Compound & Symmetry & Functional & sum of IR intensities [km/mol] \\
\hline
CoTeO4 & Cmcm, #63 & ML-r2SCAN+U and HSE06 & 3546 \\
Sr3Sb2Se2S4 & R-3m & ML-r2SCAN+rVV10 and r2SCAN & 5914 \\
SrScO(BO3) & Pnma, #62 & ML-DFT (r2SCAN) & 6327 \\
Sr2Sn3O8 & C2/m, #12 & ML-DFT (r2SCAN) & 7688 \\
TiBiAs2O8 & C2/m & ML-PBEsol+U & 12535 \\
Pb2CdPuO6 & C2/m & ML-r2SCAN+U and HSE06 & 9120 \\
Bi3SbS10 & Fdd2, #43 & ML-r2SCAN+rVV10 and r2SCAN & 7075 \\
Gd6WO12 & R-3, #148 & ML-DFT (r2SCAN) & 20675 \\
Y2TeS2 & R-3m & ML-r2SCAN+rVV10 and r2SCAN & 2377 \\
Cd4MgS5 & I-4 & ML-DFT (r2SCAN) & 2928 \\
RbPr(SO4)2 & R3, #146 & ML-DFT (r2SCAN) & 7571 \\